All values below are estimates from a machine-learned model of what the named method would give, not calculations or measurements. Some random noise has been added.

What does ML-predicted r2SCAN+rVV10 give for the work of separation of the Pb(001)/Y2SiO5(001) (X2 oxyorthosilicate structure) junction incorporating an amount of B equivalent to 0.67 ML (remark: this method failed a lab check: a work of adhesion's change between two substrates)? 0.58 J/m².
For the Ag(111)/Ta-ended TaN(10-11) (tungsten carbide structure) stack with Ti impurities at 6.2e14 cm⁻² between the layers (remark: this method has passed no lab check, and failed one on pairs that react), ML-predicted r2SCAN+rVV10 gives the relaxed work of adhesion as 3.37 J/m2.
What does ML-predicted r2SCAN give for the relaxed film-substrate work of separation of the Mo(110)-on-anti-anatase-type Mo2N(001) interface carrying 0.88 ML of P (remark: not checked against measurements)? about 1.8 J/m2.
For a system consisting of the Ag(001)-on-rutile-type IrO2(100) interface carrying 1.00 ML of B (remark: this method has passed no lab check, and failed one on pairs that react), the ML-predicted r2SCAN+rVV10 relaxed film-substrate work of separation is 2.1 J/m².
The ML-predicted r2SCAN functional places the work of separation for the Nb(110)/rock salt-type HfN(110) stack with H at a coverage of 0.91 ML between the layers (remark: not checked against measurements) at 2.1 J/m².
The relaxed separation work for Ga(010) on rutile-type TiO2(110) with Al at 10.5 atoms per nm² where the two meet (remark: not checked against measurements), according to ML-predicted r2SCAN, is about 1.4 J/m².
Q: What is the ML-predicted r2SCAN+rVV10 work of adhesion (energy per area to part the interface into relaxed surfaces, leaving the impurity where the energy is lower) for the Au(111)/Ta-ended Ta2N(0001) (ε-Fe2N structure) interface with H at 4.1 atoms per nm² (remark: this method has passed no lab check, and failed one on pairs that react)? A: about 3.1 J/m².
